Estimated by a model fitted to DFT

HfB₂(101̄1) covered by FeAl₃Si₂(110) was studied in surrogate r2SCAN+rVV10, where its interface separation energy equals 3.13 J m-2.